Estimates, from a fitted model

Columns: ML-estimated energy gap [electron volts]; ML-estimated nanoindentation hardness [GPa]; ML-estimated formation energy [eV/atom]; ML-estimated temperature of fusion [kelvins]; ML-estimated Debye temperature Θ_D [K]
Co<sub>2</sub>Si<sub>3</sub>O<sub>8</sub> is 3.9, 9.9, -2.6, 1500, 583
Rb7Na3Eu3BrF24 is 3.7, 2.21, -3.2, 990, 249
As<sub>3</sub>Ge<sub>2</sub>O<sub>12</sub>Rb is 4.5, 6.2, -1.7, 1200, 412
Cr<sub>0.5</sub>S<sub>0.5</sub>O<sub>3</sub> is 2.0, 2.57, -1.4, 460, 281
K<sub>2</sub>SeI<sub>6</sub> is 1.3, 0.62, -0.69, 660, 113
BiCl<sub>3</sub>O<sub>12</sub> is 4.9, 1.40, -0.24, 480, 248
Ba0.8Sr0.2CoSO (Cmcm) is 1.3, 3.95, -1.8, 1700, 285
BiCoOS0.3Se0.7 is 0.69, 2.89, -0.75, 1200, 223
Rb<sub>0.95</sub>K<sub>0.05</sub>NdS<sub>2</sub> (R-3m, rhombohedral) is 3.6, 1.98, -2.1, 1800, 257
Ba<sub>2</sub>GaCrTe<sub>5</sub> is 0.55, 2.01, -1.1, 1200, 173
Rb2TeBr3.87Cl2.13 (Fm-3m) is 2.1, 0.75, -1.3, 900, 138
KAsCd is 0.43, 1.71, -0.50, 1100, 217
Ag<sub>2</sub>SrSnS<sub>4</sub> is 1.6, 1.57, -0.9, 1200, 196
Sr3Ta2CdTe9 is 0.61, 1.74, -1.0, 1300, 156
Cs<sub>2</sub>Ta<sub>4</sub>O<sub>11</sub> (Pnna, orthorhombic) is 3.9, 7.5, -3.0, 1900, 327
K4Ge3PbI12 is 1.6, 0.65, -0.9, 650, 121
NaMg<sub>2</sub>FeO<sub>3</sub>F<sub>2</sub> is 2.7, 5.4, -2.8, 1500, 562
RbZnGaSe3 is 2.6, 1.57, -1.1, 1100, 192
BaMgAs<sub>0.95</sub>P<sub>0.05</sub>F is 1.8, 3.88, -2.2, 1500, 311
CuGe(SH)<sub>6</sub> is 2.3, 1.75, -0.30, 560, 267
Cs<sub>2</sub>TeI<sub>2</sub>Cl<sub>4</sub> (Fm-3m, cubic) is 2.0, 0.82, -1.3, 840, 126
Ba<sub>1.792</sub>Sm<sub>0.02</sub>H<sub>2.618</sub>Br is 3.0, 1.85, -1.2, 1100, 224
BaP<sub>1.9</sub>Sb<sub>0.1</sub> is 1.0, 3.85, -0.9, 1400, 253
Cu<sub>0.9</sub>Ag<sub>0.1</sub>I is 2.9, 0.78, -0.34, 830, 161